At the ML-r2SCAN level, a (100)-oriented fcc scandium surface shows an electron work function of 3.2 eV.